Crystal & Symmetry & Case & Method & Remark & Result \\
\hline
tetragonal Mg$_{3}$WO$_{4}$(SO$_{4}$)$_{2}$ & #141 & (101) surface & ML-r²SCAN & - & ionization energy 7.59 eV \\
TlBe₂DyTe₄ & I4̄2m, tetragonal & - & ML-r²SCAN+rVV10 & - & hole mass 0.44 m_e \\
Zr$_{3}$Fe on an amorphous Al$_{2}$O$_{3}$ substrate & - & - & ML-r²SCAN & a learned potential made the glass & unrelaxed work of separation 3.37 J/m² \\
MgFeC & P4/nmm & - & ML-r²SCAN+rVV10 & - & bulk modulus 119 GPa \\
Sb$_{43}$Te$_{32}$Se$_{25}$ glass & - & - & ML-r²SCAN with HSE06's shift & a learned potential made the glass; this method failed a lab check & predicted Tauc gap 0.83 eV \\
GaP(110) on top of Li$_{2}$PdO$_{2}$(001), fit 2 & - & - & ML-r²SCAN+rVV10 & this method failed a lab check & work of separation 0.38 J/m² \\
Ra8Cd4Sn3Bi & Pm-3m & (110) surface & ML-PBEsol & - & surface energy 0.47 J/m2 \\
Zn$_{2}$SnO$_{4}$(001) [spinel (100)] on top of Ag$_{3}$AsSe$_{3}$(11$\bar{2}$0) & - & - & ML-r²SCAN+rVV10 & this method failed a lab check & work of separation 0.81 J/m² \\
rhombohedral GeTe(11$\bar{2}$0)/LaP(100) & - & - & ML-r²SCAN+rVV10 with HSE06 band edges & - & valence offset (film less substrate) 0.34 eV \\
Ba6Nd4Bi2Ir3N7 & P2 & (010) surface & ML-RPBE & - & adsorption energy of CO by RPBE -1.30 eV \\
amorphous Mo38Al35Hf27 oxide & - & - & ML-r²SCAN & a learned potential made the glass & static dielectric constant 12.4 \\
amorphous Si$_{0.7}$Zr$_{0.3}$O$_{1.45}$N$_{0.36}$/GaN interface & - & - & ML-r²SCAN with hybrid band edges & a learned potential made the glass; this method failed a lab check & electron barrier 2.55 eV \\
PbSnO3/CaSnO3 on SrTiO3(001) & - & - & an ML model of a dielectric-dependent hybrid with spin–orbit coupling & this method failed a lab check & hole barrier from the first layer into the second 1.32 eV \\
trigonal Gd$_{2}$MgSc$_{2}$Zn$_{3}$O$_{10}$ & #149 & - & ML-r²SCAN & - & hole mass 2.06 m_e \\
junction between InP and Hg$_{0.3125}$Zn$_{0.5625}$Mg$_{0.125}$S$_{0.3125}$Se$_{0.6875}$ on InP(110) & - & - & ML-HSE06 with spin–orbit coupling & this method failed a lab check & hole barrier from the first layer into the second 0.32 eV \\
Cd2RuF8 & C2/m & (20-1) surface, from the bulk band edges & ML-r²SCAN & - & ionization energy 7.41 eV \\
monoclinic La$_{2}$Y$_{4}$CoPt$_{2}$Rh$_{7}$ & #6 & - & ML-r²SCAN & - & phonon-limited resistivity at 300 K 45.2 μΩ cm \\
orthorhombic Zr$_{2}$PtSe$_{6}$ & #36 & - & ML-r²SCAN+rVV10 & - & formation energy -1.14 eV/atom \\
monoclinic Ga$_{3}$SnTe$_{4}$ & #12 & antisite tellurium on the tin sublattice, under the most favorable growth conditions for the defect & ML-r²SCAN+rVV10 with HSE06 band edges & further charges may be stable & formation energy with Fermi level in mid gap 1.08 eV \\
Zn$_{3}$Si on an amorphous HfO$_{2}$ substrate, interfacial oxygen 7 nm⁻² & - & - & ML-r²SCAN & a learned potential made the glass & unrelaxed work of separation 3.52 J/m² \\
tetragonal Ca$_{2}$Ni$_{4}$ZnGe$_{3}$ & #115 & (112) surface & ML-r²SCAN & - & surface energy 1.14 J/m2 \\
Ag(111) deposited on NaF(001) & - & - & ML-r²SCAN+rVV10 & this method failed a lab check & work of separation 0.36 J/m² \\
tetragonal NaBa$_{4}$In$_{2}$B$_{8}$O$_{18}$IBr$_{2}$ & #102 & - & ML-r²SCAN & without LO-TO splitting & highest zone-center phonon frequency 1461 cm-1 \\
junction between ZnTe$_{0.5625}$Se$_{0.4375}$ and Cd$_{0.5}$Hg$_{0.5}$Se on MgTe(001) & - & - & ML-HSE06 with spin–orbit coupling & this method failed a lab check & electron barrier from the first layer into the second -1.20 eV \\